ML estimates for materials that may not exist:

## InP/AlP1−xSbx (x = 0.625) interface on GaAs(001)
ML-HSE06 with spin–orbit coupling results
remark: this method failed a lab check
barrier height for holes going from InP to AlP0.375Sb0.625: -0.6 eV

## Ge/In0.125Al0.875P on GaAs(001)
ML-HSE06 with spin–orbit coupling results
remark: this method failed a lab check
barrier height for holes going from Ge to In0.125Al0.875P: 1.5 eV

## AlAs1−xPx (x = 0.8125)/AlxGa1−xP (x = 0.5625) interface on AlP(110)
ML-HSE06 with spin–orbit coupling results
remark: this method failed a lab check
barrier height for holes going from AlAs0.1875P0.8125 to Al0.5625Ga0.4375P: -0.1 eV

## In0.1875Ga0.8125As0.75P0.25/Al0.25Ga0.75As0.625Sb0.375 on GaAs(110)
ML-HSE06 with spin–orbit coupling results
remark: this method failed a lab check
barrier height for holes going from In0.1875Ga0.8125As0.75P0.25 to Al0.25Ga0.75As0.625Sb0.375: -0.5 eV

## AlxGa1−xAs (x = 0.5625)/AlxGa1−xAs (x = 0.9375) interface on GaAs(001)
ML-HSE06 with spin–orbit coupling results
remark: this method failed a lab check
barrier height for holes going from Al0.5625Ga0.4375As to Al0.9375Ga0.0625As: 0.2 eV

## In0.0625Ga0.9375As0.6875Sb0.3125/GaAs on AlP(001)
ML-HSE06 with spin–orbit coupling results
remark: this method failed a lab check
barrier height for holes going from In0.0625Ga0.9375As0.6875Sb0.3125 to GaAs: 0.5 eV

## Hg0.1875Zn0.5Mg0.3125S0.25Te0.75/In0.1875Ga0.8125As0.875P0.125 interface on ZnSe0.0625Te0.9375(001)
ML-HSE06 with spin–orbit coupling results
remark: this method failed a lab check
barrier height for holes going from Hg0.1875Zn0.5Mg0.3125S0.25Te0.75 to In0.1875Ga0.8125As0.875P0.125: -0.5 eV

## CdSe/In0.5625Ga0.4375As0.8125Sb0.1875 interface on GaSb(001)
ML-HSE06 with spin–orbit coupling results
remark: this method failed a lab check
barrier height for holes going from CdSe to In0.5625Ga0.4375As0.8125Sb0.1875: -1.0 eV

## GaSb/In0.1875Al0.0625Ga0.75As0.5Sb0.5 interface on GaSb(001)
ML-HSE06 with spin–orbit coupling results
remark: this method failed a lab check
barrier height for holes going from GaSb to In0.1875Al0.0625Ga0.75As0.5Sb0.5: 0.2 eV

## AlAs1−xPx (x = 0.25)/In0.25Al0.75As0.25Sb0.75 interface on In0.25Al0.75Sb(001)
ML-HSE06 with spin–orbit coupling results
remark: this method failed a lab check
barrier height for holes going from AlAs0.75P0.25 to In0.25Al0.75As0.25Sb0.75: -0.3 eV

## ZnxMg1−xS (x = 0.6875)/Zn0.8125Cd0.1875S0.75Se0.25 interface on GaAs(001)
ML-HSE06 with spin–orbit coupling results
remark: this method failed a lab check
barrier height for holes going from Zn0.6875Mg0.3125S to Zn0.8125Cd0.1875S0.75Se0.25: -0.4 eV

## GaAs1−xSbx (x = 0.3125)/InxAl1−xAs (x = 0.8125) interface on Ge(110)
ML-HSE06 with spin–orbit coupling results
remark: this method failed a lab check
barrier height for holes going from GaAs0.6875Sb0.3125 to In0.8125Al0.1875As: 0.2 eV

## InP/AlAs on InP(001)
ML-HSE06 with spin–orbit coupling results
remark: this method failed a lab check
barrier height for holes going from InP to AlAs: -0.1 eV

## In0.1875Al0.0625Ga0.75As/ZnS0.6875Se0.125Te0.1875 on Ge(001)
ML-HSE06 with spin–orbit coupling results
remark: this method failed a lab check
barrier height for holes going from In0.1875Al0.0625Ga0.75As to ZnS0.6875Se0.125Te0.1875: 0.8 eV

## AlAs1−xSbx (x = 0.9375)/In0.9375Al0.0625As0.9375Sb0.0625 interface on InAs(001)
ML-HSE06 with spin–orbit coupling results
remark: this method failed a lab check
barrier height for holes going from AlAs0.0625Sb0.9375 to In0.9375Al0.0625As0.9375Sb0.0625: 0.1 eV

## In0.8125Ga0.1875As/InAs on In0.75Al0.25As(001)
ML-HSE06 with spin–orbit coupling results
remark: this method failed a lab check
barrier height for holes going from In0.8125Ga0.1875As to InAs: 0.0 eV

## In0.5Al0.3125Ga0.1875P/In0.25Al0.1875Ga0.5625As interface on GaAs(110)
ML-HSE06 with spin–orbit coupling results
remark: this method failed a lab check
barrier height for holes going from In0.5Al0.3125Ga0.1875P to In0.25Al0.1875Ga0.5625As: -0.7 eV

## Al0.8125Ga0.1875As/In0.625Al0.375P on AlAs0.5625P0.4375(001)
ML-HSE06 with spin–orbit coupling results
remark: this method failed a lab check
barrier height for holes going from Al0.8125Ga0.1875As to In0.625Al0.375P: 0.2 eV

## ZnS0.5625Se0.125Te0.3125/InxGa1−xAs (x = 0.375) interface on Si0.93Sn0.07(110)
ML-HSE06 with spin–orbit coupling results
remark: this method failed a lab check
barrier height for holes going from ZnS0.5625Se0.125Te0.3125 to In0.375Ga0.625As: -0.8 eV

## In0.125Al0.5Ga0.375As/GaAs interface on GaP(001)
ML-HSE06 with spin–orbit coupling results
remark: this method failed a lab check
barrier height for holes going from In0.125Al0.5Ga0.375As to GaAs: -0.2 eV

## Al0.5Ga0.5Sb/Al0.125Ga0.875Sb on In0.25Ga0.75Sb(001)
ML-HSE06 with spin–orbit coupling results
remark: this method failed a lab check
barrier height for holes going from Al0.5Ga0.5Sb to Al0.125Ga0.875Sb: -0.2 eV

## AlSb/InxAl1−xAs (x = 0.25) interface on GaSb(001)
ML-HSE06 with spin–orbit coupling results
remark: this method failed a lab check
barrier height for holes going from AlSb to In0.25Al0.75As: 0.4 eV

## In0.1875Al0.125Ga0.6875As/GaAs interface on GaAs(110)
ML-HSE06 with spin–orbit coupling results
remark: this method failed a lab check
barrier height for holes going from In0.1875Al0.125Ga0.6875As to GaAs: 0.0 eV

## Al0.1875Ga0.8125As0.8125P0.1875/Si0.90625Sn0.09375 on In0.1875Ga0.8125As(001)
ML-HSE06 with spin–orbit coupling results
remark: this method failed a lab check
barrier height for holes going from Al0.1875Ga0.8125As0.8125P0.1875 to Si0.90625Sn0.09375: -0.2 eV

## Ge/MgS1−xTex (x = 0.25) interface on Ge(110)
ML-HSE06 with spin–orbit coupling results
remark: this method failed a lab check
barrier height for holes going from Ge to MgS0.75Te0.25: 1.9 eV

## Al0.5625Ga0.4375As0.375Sb0.625/InxAl1−xAs (x = 0.6875) interface on CdSe(001)
ML-HSE06 with spin–orbit coupling results
remark: this method failed a lab check
barrier height for holes going from Al0.5625Ga0.4375As0.375Sb0.625 to In0.6875Al0.3125As: 0.4 eV

## ZnSe1−xTex (x = 0.125)/Ge interface on GaAs(001)
ML-HSE06 with spin–orbit coupling results
remark: this method failed a lab check
barrier height for holes going from ZnSe0.875Te0.125 to Ge: -1.2 eV

## GaP/Si1−xGex (x = 0.65625) interface on Ge(110)
ML-HSE06 with spin–orbit coupling results
remark: this method failed a lab check
barrier height for holes going from GaP to Si0.34375Ge0.65625: -0.7 eV

## In0.1875Al0.6875Ga0.125As/InAs1−xPx (x = 0.3125) interface on GaAs(001)
ML-HSE06 with spin–orbit coupling results
remark: this method failed a lab check
barrier height for holes going from In0.1875Al0.6875Ga0.125As to InAs0.6875P0.3125: -0.5 eV

## GaSb/In0.5Al0.5As0.3125P0.6875 interface on InP(001)
ML-HSE06 with spin–orbit coupling results
remark: this method failed a lab check
barrier height for holes going from GaSb to In0.5Al0.5As0.3125P0.6875: 1.3 eV

## AlAs1−xPx (x = 0.9375)/GaAs1−xPx (x = 0.1875) interface on GaAs(001)
ML-HSE06 with spin–orbit coupling results
remark: this method failed a lab check
barrier height for holes going from AlAs0.0625P0.9375 to GaAs0.8125P0.1875: -0.8 eV

## In0.75Ga0.25As0.5625P0.4375/In0.0625Al0.25Ga0.6875P interface on GaAs(001)
ML-HSE06 with spin–orbit coupling results
remark: this method failed a lab check
barrier height for holes going from In0.75Ga0.25As0.5625P0.4375 to In0.0625Al0.25Ga0.6875P: 0.5 eV